# Properties predicted by machine learning for materials that may not exist (not simulated directly)

crystal & theory & remark & Young's modulus [GPa] \\
\hline
amorphous Ta₁₇Ti₁₁Zr₇₂ alloy & ML-r2SCAN meta-GGA & a learned potential made the glass; the modulus is about 15% above a fully relaxed glass's & 69 \\
amorphous B₁₆Co₆₀Fe₂₄ alloy & ML-r2SCAN meta-GGA & a learned potential made the glass; the modulus is about 15% above a fully relaxed glass's & 171 \\
a-Ta₀.₄Ti₀.₃₅Te₀.₂₅O₂.₂ & ML-r²SCAN+rVV10 & a learned potential made the glass & 82 \\
amorphous La77V23 oxide & ML-r²SCAN+rVV10 & a learned potential made the glass & 77 \\
a-Hf₀.₇₅La₀.₂₅OxNy (N/(N+O) = 0.32) & ML-r²SCAN+rVV10 & a learned potential made the glass & 129 \\
amorphous Si56Sb17Ti27 & ML-r²SCAN+rVV10 & a learned potential made the glass & 97 \\
amorphous B₂₂Cr₅₇Fe₁₄Ta₇ alloy & ML-r2SCAN meta-GGA & a learned potential made the glass; the modulus is about 15% above a fully relaxed glass's & 179 \\
amorphous Cu53Zr21B26 & ML-r2SCAN meta-GGA & a learned potential made the glass; the modulus is about 15% above a fully relaxed glass's & 127 \\
a-Al₀.₄₈Si₀.₃₁Sc₀.₂₁OxNy (N/(N+O) = 0.32) & ML-r²SCAN+rVV10 & a learned potential made the glass & 152 \\
a-Al₀.₅₁Si₀.₄₉OxNy (N/(N+O) = 0.85) & ML-r²SCAN+rVV10 & a learned potential made the glass & 233 \\
a-Si₀.₉₂N₀.₀₈ (mass density 2.512 g cm⁻³) & ML-r²SCAN+rVV10 & a learned potential made the glass & 129 \\
amorphous Sn40In38Ca22 oxide & ML-r²SCAN+rVV10 & a learned potential made the glass & 106 \\